* Ta2Sb3Si (P63/mmc): ML-r2SCAN imaginary part of the interband dielectric function at 1 eV 21.5
* monoclinic La3Pd2Ge4 (C2/m, #12): ML-r2SCAN imaginary part of the interband dielectric function at 1 eV 27.8
* tetragonal NaMgTl (P4/nmm, #129): ML-r2SCAN imaginary part of the interband dielectric function at 1 eV 21.2
* tetragonal Hg3ZnSe4 (I-42m, #121): ML-r2SCAN imaginary part of the interband dielectric function at 1 eV 2.84
* trigonal LaScZnSbPd2Au2 (P-3, #147): ML-r2SCAN imaginary part of the interband dielectric function at 1 eV 29.9
* cubic CuSbZn (P2_13, #198): ML-r2SCAN imaginary part of the interband dielectric function at 1 eV 36.4
* hexagonal Zr3Ni2RuAl3 (P-62m, #189): ML-r2SCAN imaginary part of the interband dielectric function at 1 eV 25.9
* monoclinic SrBiSnS3 (P2_1/m, #11): ML-r2SCAN+rVV10 imaginary part of the interband dielectric function at 1 eV 3.34
* orthorhombic La2MnNbN5 (Cmc2_1, #36): ML-r2SCAN imaginary part of the interband dielectric function at 1 eV 5.9
* tetragonal Ta7TiV7Pd8Pt (P4/mmm, #123): ML-r2SCAN imaginary part of the interband dielectric function at 1 eV 46.8
* tetragonal SrLa2InO (P4/mmm, #123): ML-r2SCAN+rVV10 imaginary part of the interband dielectric function at 1 eV 25.6
* orthorhombic Ca3Al8 (Immm, #71): ML-r2SCAN imaginary part of the interband dielectric function at 1 eV 23.9
* tetragonal TmCuGa3 (I4mm, #107): ML-r2SCAN imaginary part of the interband dielectric function at 1 eV 36.7
* tetragonal Rh2PtZn4 (I4/mmm, #139): ML-r2SCAN imaginary part of the interband dielectric function at 1 eV 32.5
* AcSrPt8B2 (P6/mmm): ML-r2SCAN imaginary part of the interband dielectric function at 1 eV 36.4
* Hf3Mn9Ga12Cu4 (Pm-3m): ML-r2SCAN imaginary part of the interband dielectric function at 1 eV 40.7